## MgCdZn2Te4 in I-42m, #121, substitutional Co impurity at the Mg site (Co_Mg), in the growth regime where the defect forms most readily
ML-r2SCAN+rVV10 with HSE06 band edges results
remark: further charges may be stable
formation energy with Fermi level at valence band top (charge 0): 0.36 eV

## CaYAgSe2S in Cmcm
ML-r2SCAN+rVV10 and r2SCAN results
hole polaron binding: 47 meV

## RaBa2CaCe3ThAs8 in C2/m
ML-r2SCAN+rVV10 results
Young's modulus: 85 GPa

## Cu2FeAlSe4 in I-42m, #121, calculated at 300 K
ML-r2SCAN results
median lifetime (heat carriers): 74 ps

## TiVZr2As2 in P4mm, #99
ML-r2SCAN results
elastic constant (C66): 134.9 GPa

## PtNiYAu in Pmmm, #47
ML-r2SCAN results
cohesive energy with spin-orbit coupling: 5.07 eV/atom

## Rb3TmHf2O4N2 in C2/m, #12
ML-r2SCAN results
cohesive energy: 5.81 eV/atom

## Rb2NaBAs2 in C2/m, #12
ML-r2SCAN + SOC results
conduction spin splitting coefficient α: 0.0000 eV Å

## Mg3N4 in Fdd2, #43
ML-r2SCAN+rVV10 and r2SCAN results
strongest infrared line: 768 cm-1

## Ga6Te4Se5S6 in Pmc2_1, #26
ML-r2SCAN+rVV10 and r2SCAN results
largest thickness coupling k2: 0.93 %

## TiAl7Co2Ni3Pt4 in P3m1, #156
ML-r2SCAN results
mean interband ε2 from 800 to 2500 nm: 36.0

## Sr2CuFeN2 in P4_2/mnm, #136
ML-r2SCAN results
lead of parallel spins over the best other order: -140 meV per magnetic atom

## Ba8ZrAl7 in Cmcm, #63
ML-r2SCAN results
interband ε2 (5 eV): 3.66

## Ga3PtAs2 in Cmc2_1, #36
ML-r2SCAN results
least unscreened plasma energy over polarisations: 1.75 eV

## K2Na2Li2OsPd2F17 in C2/c, #15
ML-r2SCAN+U results
predicted least direct gap: 1.03 eV

## Zr4PtAu in P4/mmm, #123
ML-r2SCAN results
states at the Fermi level: 0.549 per eV per atom